Surrogate-model predictions

Formula, Space group, System, Theory, Result
bixbyite Y2O3, -, nearest-neighbor pair of I in place of one O atom and a Cd atom occupying an Y site, ML-predicted HSE06, binding energy (positive if they attract) (Cd_Y(+1) + I_O(+3) → Cd_Y–I_O(+4)) 1.19 eV
wurtzite GaN, -, Ga at an interstitial site and the Ag-on-Ga substitution on neighbouring sites, ML-estimated HSE06, Fermi-level-dependent binding energy at the conduction band's bottom 2.11 eV
w-AlN, -, Fe substituting for Al adjacent to Sb occupying one Al site, surrogate HSE06, binding energy (positive if they attract) (Fe_Al(0) + Sb_Al(+2) → Fe_Al–Sb_Al(+2)) 0.02 eV
α-Al2O3, -, Sc on the Al sublattice in the first coordination shell of a single Sn atom replacing Al, ML-predicted HSE06, binding energy (positive if they attract) (Sc_Al(0) + Sn_Al(+1) → Sc_Al–Sn_Al(+1)) 0.1 eV
alpha-quartz SiO2, P3221, C on O's site next to Y on Si's site, surrogate HSE06, binding energy of the complex formed via C_O(+2) + Y_Si(-1) → C_O–Y_Si(+1) 4.74 eV
diamond cubic Si, Fd-3m, C interstitial paired with a Fe interstitial, estimated HSE06, association energy for C_i(0) + Fe_i(+1) → C_i–Fe_i(+1) 1.09 eV
β-Ga2O3, C2/m, Sc_Ga-C_i pair, ML-predicted HSE06, binding energy of the pair in charge state 0 0.29 eV
fluorite CaF2, -, C-on-F substitution and a single K interstitial side by side, estimated HSE06, binding energy (positive if they attract) (C_F(+1) + K_i(+1) → C_F–K_i(+2)) 0.13 eV
diamond, -, interstitial Fe atom and substitutional Be on the C site on neighbouring sites, ML-predicted HSE06, binding energy when E_F lies at the valence band's top 4.17 eV
monoclinic HfO2, -, Se_O-N_i pair, estimated HSE06, charge-conserving binding energy for Se_O(0) + N_i(-1) → Se_O–N_i(-1) 0.28 eV
"Hf0.5Zr0.5O2 in hafnia's polar orthorhombic form, with Hf and Zr in alternate (001) planes", -, Al_Hf-Cr_i complex, ML-predicted HSE06, binding energy (positive if they attract) (Al_Hf(-1) + Cr_i(+4) → Al_Hf–Cr_i(+3)) 2.23 eV
ZB GaAs, -, Al on Ga's site next to K on Ga's site, ML-predicted HSE06, charge-conserving binding energy for Al_Ga(0) + K_Ga(-1) → Al_Ga–K_Ga(-1) 0.17 eV
c-BN, -, first-neighbour pair formed by Cu at an interstitial site and one C atom in an interstitial position, ML-HSE06, binding energy (positive if they attract) (C_i(0) + Cu_i(+1) → C_i–Cu_i(+1)) 1.56 eV
"crystalline InGaZnO4, with Ga and Zn ordered in rows", -, Mg_Ga-Sb_Zn complex, ML-predicted HSE06, complex binding energy for total charge 0 0.46 eV
β-Si3N4, P63/m, S on N's site next to Te on N's site, surrogate HSE06, binding energy (positive if they attract) (S_N(-1) + Te_N(-1) → S_N–Te_N(-2)) 0.74 eV
baddeleyite (ZrO2), -, W substituting for Zr and Ga occupying one Zr site side by side, ML-predicted HSE06, "energy lowering upon pairing, Ga_Zr(-1) + W_Zr(-1) → Ga_Zr–W_Zr(-2) -0.02 eV"
Ge-I, -, Cd at a site normally held by Ge directly beside Al on the Ge sublattice, ML-HSE06, defect-pair binding energy for Al_Ge(-1) + Cd_Ge(-2) + 2 h⁺ → Al_Ge–Cd_Ge(-1) -0.04 eV
rutile (TiO2), -, Sr_Ti-C_i pair, estimated HSE06, binding energy when E_F lies at the host's own trapped hole's level -0.23 eV
3C-SiC, -, extra Co atom between lattice sites paired with the K interstitial at nearest-neighbour distance, ML-predicted HSE06, energy released by the reaction Co_i(+1) + K_i(+1) + 2 e⁻ → Co_i–K_i(0) -0.22 eV
tungstenite (WS2), P63/mmc, single F atom replacing S as a nearest neighbour of interstitial Be, ML-HSE06, energy released by the reaction F_S(0) + Be_i(+1) → F_S–Be_i(+1) 1.33 eV
ceria (CeO2), -, interstitial Li next to interstitial N, ML-estimated HSE06, binding energy of the +3 complex 0.06 eV
"SiGe, ordered as zinc blende (the real alloy is random)", -, O_Si substitutional defect and the Sn-on-Ge substitution on neighbouring sites, surrogate HSE06, fixed-charge binding energy (q = -1) 0.67 eV
rutile GeO2, -, 1NN complex of substitutional Zn on the Ge site with Te substituting for O, ML-predicted HSE06, binding energy (positive if they attract) (Te_O(+4) + Zn_Ge(+1) → Te_O–Zn_Ge(+5)) 3.82 eV
wurtzite ZnO, -, nearest-neighbor pair of Na on the Zn site and a B_Zn substitution, estimated HSE06, neutral binding energy 3.32 eV
bixbyite In2O3, Ia-3, Mo on In's site next to P on O's site, surrogate HSE06, binding energy with pair and constituents neutral 1.89 eV
bixbyite Sc2O3, -, substitutional Sn on the Sc site paired with the C_O substitutional defect at nearest-neighbour distance, ML-estimated HSE06, binding energy of the 0 complex 1.37 eV
CuAu-type InGaAs2, -, "Mg on the Ga site next to W substituting for In, an ordered alloy", ML-HSE06, binding energy for Mg_Ga(-1) + W_In(+2) → Mg_Ga–W_In(+1) 0.53 eV
MgO, Fm-3m, Be_Mg-Sn_Mg complex, estimated HSE06, charge-conserving binding energy for Be_Mg(-1) + Sn_Mg(-1) → Be_Mg–Sn_Mg(-2) 0.97 eV
rutile SnO2, P42/mnm, nearest-neighbour pair of the Ca_Sn substitutional defect and the Co interstitial, ML-predicted HSE06, binding energy (positive if they attract) (Ca_Sn(-1) + Co_i(+2) → Ca_Sn–Co_i(+1)) 2.69 eV
2H-WSe2, P63/mmc, single Mg atom replacing W and the Mg_W substitutional defect on neighbouring sites, surrogate HSE06, binding energy (attraction positive) for Mg_W(-1) + Mg_W(0) → Mg_W–Mg_W(-1) 1.35 eV
2H-MoS2, -, Se at a S site next to a Sn atom occupying a Mo site, surrogate HSE06, binding energy (positive if they attract) (Se_S(0) + Sn_Mo(-1) → Se_S–Sn_Mo(-1)) -0.03 eV